ML-DFT (r2SCAN) gives MnSc2S4 (space group C2/m) an effective mass of a hole (m*_h) of 1.4 mₑ.
ML-DFT (r2SCAN) predicts that a neutral N vacancy in AgCr7N16 (space group Amm2) (N-rich) has an E_f of 0.0 eV.
an ML model of a dielectric-dependent hybrid + SOC predicts that the K0.5Na0.5Ta0.5Sb0.5O3–BaHf0.75Sn0.25O3 heterointerface, coherently strained to (001)-oriented LaScO3 (remark: this method failed a lab check) has a valence-band edge of K0.5Na0.5Ta0.5Sb0.5O3 above that of BaHf0.75Sn0.25O3 of 0.0 eV.
ML-DFT (r2SCAN) gives V3Bi2S6 (space group P63/mcm, #193) (remark: without LO-TO splitting) an ω_max(Γ) of 419 1/cm.
ML-DFT (r2SCAN) predicts that BaLa2Ni4Ga2 (space group C2/m, #12) has a predicted band gap E_g of 0.0 eV.
ML-hybrid DFT (HSE06) gives Ra3Er2O5Cl2 (space group I4/mmm, #139) an electronic contribution to the dielectric constant of 3.6.
ML-DFT (r2SCAN) gives the (116) face of AcRhGa3 (space group I4mm, #107) a work function Φ of 3.7 eV.
ML-HSE06+D3 gives Zn4Se3S (space group I-42m) a predicted band gap E_g of 2.7 eV.
ML-hybrid DFT (HSE06) gives La4Po3O12 (space group R-3, #148) (remark: without LO-TO splitting) an ω_max(Γ) of 631 1/cm.
ML-r2SCAN+rVV10 with HSE06 band edges predicts that MnPt(101) on a BaHgOSe(110) [Cmcm] substrate, fit 3 (remark: this method failed a lab check) has an E_c − E_F at the interface of 0.7 eV.
ML-DFT (r2SCAN) predicts that the (112) surface of Zr3NbPd15Au3 (space group P-4m2) has a work function Φ of 4.7 eV.
ML-DFT (r2SCAN) predicts that KNaTiF6 (space group P63/mmc) (remark: without LO-TO splitting) has an ω_max(Γ) of 646 1/cm.
ML-r2SCAN+U gives WSeF2 (space group Pnnm, #58) an effective mass of a hole (m*_h) of 1.5 mₑ.
ML-hybrid DFT (HSE06) predicts that C18H15SrO2 (space group P-1, #2) has a predicted band gap E_g of 3.4 eV.
ML-DFT (r2SCAN) gives a neutral U vacancy in UO3 (space group Pbcn) (U-rich) an E_f of 15.2 eV.
an ML model of the study of adsorption in HSE06+D4 (starting from r2SCAN's structures) gives the (101) face of HfMoPd (space group Imma, #74) a hydrogen adsorption energy E_ads at the HSE06-D4 level of -1.0 eV.
ML-DFT (r2SCAN) predicts that AlNi on amorphous Al2O3 (remark: a learned potential made the glass; this method failed a lab check) has a Φ_m,eff of 3.9 eV.
ML-DFT (r2SCAN) predicts that Ba2O(OH)2 (space group R-3m) has an E_f of -2.2 eV atom⁻¹.
ML-r2SCAN+rVV10 predicts that PbF2(111)/BP(110) (remark: this method failed a lab check) has a work of separation of 1.0 J/m².
ML-HSE06 + SOC gives In0.1875Al0.1875Ga0.625As/In0.625Al0.375As on InP(001) (remark: this method failed a lab check) a conduction-band edge of In0.625Al0.375As above that of In0.1875Al0.1875Ga0.625As of 0.1 eV.
ML-PBEsol+U predicts that Sr2V3O9 (space group P21, #4) has a static k value of 13.
ML-r2SCAN+rVV10 with HSE06 band edges gives a vacancy on the Sc sublattice (V_Sc) in Sc2Ge2Te5 (space group Pm, #6) (at the chemical potential limit most favorable to the defect) (remark: further charges may be stable) a defect formation energy E^f for a mid-gap Fermi level of 0.2 eV.
ML-r2SCAN+rVV10 with HSE06 band edges predicts that Pt2Si(100) on an YInO3(11-20) substrate (remark: this method failed a lab check) has an E_c − E_F at the interface of 0.6 eV.
ML-r2SCAN+rVV10 predicts that a neutral vacancy on the O sublattice (V_O) in AlNpO4 (space group P21/c, #14) (O-rich) has an E_f of 4.1 eV.
ML-DFT (r2SCAN) predicts that FrRb2Na4Ti5TeO16 (space group Pc, #7) has an effective mass of a hole (m*_h) of 14 mₑ.
ML-hybrid DFT (HSE06) predicts that the (100) face of KCa(NH2)3 (space group P21/c, #14) (from the bulk band edges) has a VBM depth below vacuum of 4.4 eV.
ML-DFT (r2SCAN) predicts that Gd7Ti28Fe35ReMo (space group P3m1, #156) has an E_f of -0.1 eV atom⁻¹.
ML-r2SCAN+rVV10 predicts that SrGa2 (space group P6/mmm, #191) has an E_f of -0.6 eV atom⁻¹.
ML-G0W0 with spin-orbit coupling gives BaAs2Te4 (space group R-3m, #166) a predicted band gap E_g of 0.6 eV.
an ML model of a dielectric-dependent hybrid + SOC gives the LaScO3–KTaO3 heterointerface, coherently strained to (001)-oriented BaZr0.25Ti0.75O3 (remark: this method failed a lab check) a conduction-band edge of KTaO3 above that of LaScO3 of -2.5 eV.
ML-DFT (r2SCAN) gives Na3NbO4 (space group C2/m, #12) an effective mass of a hole (m*_h) of 7 mₑ.
ML-hybrid DFT (HSE06) predicts that HgSc2B4O10 (space group P21/c) has an electronic contribution to the dielectric constant of 3.7.